Compound, Symmetry, Theory, Estimated E_gap [eV]
CoNi8Rh4, C2/m, ML-DFT (r2SCAN), 0.00